Estimates for ideal, clean interfaces

According to surrogate r2SCAN+rVV10, α-Pt$_2$Si(101)/cubic PdCu$_3$(111) has a work of separation of 3.01 J/m².